Estimates, from a fitted model

For each compound: ML-estimated m_e* [free electron masses]; ML-estimated Debye temperature Θ_D [kelvin]; ML-estimated volume per atom [Å³/atom]; ML-estimated heat conductivity [W/(m K)]
triclinic Rb₂GeP₄O₁₃ (P-1) 0.63, 400, 14.44, 1.77
Al₃Cd₂Ag₁₅Se₁₄ 0.156, 160, 22.8, 0.264
BaZn₆TeSe₃S₃ 0.200, 260, 23.5, 1.16
rhombohedral AlZnInO₄ (R-3m) 0.300, 530, 11.17, 10.7
Ca₃Al₂As₄ 0.74, 320, 24.1, 2.58
InAlCu₃O₆ 1.40, 450, 10.86, 5.4
Tb5NaO8 0.85, 400, 13.99, 1.90
Mg₂ZrGeTe₆ 0.419, 190, 29.4, 0.76
AgGa₅Se₈ 0.159, 230, 24.5, 1.64
Cd0.99In0.01S 0.199, 210, 25.0, 10.6
Ba₂InAsO₆ 0.263, 460, 13.69, 5.1
trigonal ClDyTe (P3m1) 0.77, 190, 30.8, 1.80
Zn3.6Cd0.4Se4 0.139, 260, 23.3, 5.2
Hg₀.₇₁Fe₀.₂₉Se 0.292, 150, 25.7, 0.63